Estimates from a network trained on simulations for materials that may not exist

Formula & Symmetry & Functional & Result \\
\hline
C$_{10}$H$_{14}$Cl$_{2}$O$_{6}$ & #143 & ML-r2SCAN+rVV10 & hole mass 9.4 m_e \\
Ba$_{2}$CuNbO$_{6}$ & #225 & ML-r2SCAN & hole mass 1.27 m_e \\
Na$_{3}$AgF$_{6}$ & #12 & ML-r2SCAN & hole mass 12.0 m_e \\
Rb$_{2}$UO$_{2}$F$_{4}$ & #12 & ML-r2SCAN & hole mass 13.7 m_e \\
HfAlH$_{2}$Se$_{2}$S$_{2}$ & #2 & ML-r2SCAN+rVV10 & hole mass 1.25 m_e \\
RbTi$_{3}$FeS$_{4}$O$_{4}$ & #8 & ML-r2SCAN+U & hole mass 1.50 m_e \\
CH$_{5}$N$_{5}$O$_{6}$PbRu & #2 & ML-r2SCAN+rVV10 & hole mass 6.9 m_e \\
C$_{14}$H$_{22}$O$_{8}$P$_{2}$S$_{2}$ & #2 & ML-r2SCAN, averaged at 300 K, over all directions & mean hole mass 7.2 mₑ \\
ordered Ag$_{3}$Ta$_{0.5}$Nb$_{0.5}$S$_{4}$ & #115 & ML-r2SCAN+rVV10 & hole mass 0.85 m_e \\
CsLaSe$_{2}$ & #166 & ML-r2SCAN+rVV10 & hole mass 1.15 m_e \\
Na$_{4}$TeO$_{4}$ & #12 & ML-r2SCAN & hole mass 3.20 m_e \\
C2H6O6N2Pu & P21/c & ML-r2SCAN+rVV10 & hole mass 14.2 m_e \\
CuNiON$_{5}$ & #14 & ML-r2SCAN & hole mass 3.09 m_e \\
Mg$_{3}$Tl$_{4}$Cr$_{4}$O$_{15}$ & #63 & ML-r2SCAN & hole mass 7.6 m_e \\
RbTlCdBr$_{6}$ & #149 & ML-r2SCAN+rVV10 & hole mass 6.4 m_e \\
Rb$_{2}$HgTeS & #11 & ML-r2SCAN+rVV10 & hole mass 0.76 m_e \\
ordered Mg$_{0.4}$Cd$_{0.6}$HgSbBr & #51 & ML-r2SCAN+rVV10 & hole mass 0.37 m_e \\
NiPtS2Cl2 & P-3m1 & ML-r2SCAN+rVV10 & hole mass 1.92 m_e \\
Rb$_{2}$La$_{3}$ReN$_{7}$ & #1 & ML-r2SCAN & hole mass 8.1 m_e \\
Cs4HCl2F & P2/m & ML-r2SCAN+rVV10 & hole mass 9.9 m_e \\
Li$_{2}$LaDyCl$_{4}$O$_{6}$ & #166 & ML-r2SCAN+rVV10 & hole mass 2.42 m_e \\
BeSi$_{5}$As$_{2}$ & #115 & ML-HSE06 with spin-orbit coupling where it matters, averaged at 300 K, over all directions & mean hole mass in HSE06 0.33 mₑ \\
RbAl$_{2}$(Nb$_{2}$O$_{7}$)$_{2}$ & #2 & ML-r2SCAN & hole mass 8.1 m_e \\
Fr$_{2}$MgF$_{8}$ & #139 & ML-r2SCAN & hole mass 6.7 m_e \\
Ba6Si2GeS12 & Pmm2 & ML-r2SCAN+rVV10 & hole mass 1.98 m_e \\
ordered CaGeAs$_{1.5}$P$_{0.5}$ & #5 & ML-r2SCAN & hole mass 0.37 m_e \\
potassium fluoroberyllate & #62 & ML-r2SCAN & hole mass 12.3 m_e \\
ordered Al$_{0.5}$Ga$_{0.5}$As$_{0.8}$P$_{0.2}$ & #76 & ML-r2SCAN+rVV10 & hole mass 0.51 m_e \\
InPuCl6 & Pca21 & ML-r2SCAN+rVV10 & hole mass 39 m_e \\
RbGdSiSe$_{4}$ & #4 & ML-r2SCAN+rVV10 & hole mass 1.07 m_e \\
Fr$_{2}$RbLaBr$_{6}$ & #225 & ML-r2SCAN+rVV10 & hole mass 2.91 m_e \\
C$_{13}$H$_{8}$BrI$_{2}$AsO & #3 & ML-r2SCAN+rVV10 & hole mass 4.4 m_e \\